Machine-learning estimates for real and hypothetical materials (not calculations)

[ML-r2SCAN+U] rhombohedral TiNb2O4 [R-3m]: ΔH_f = -2.58 eV/atom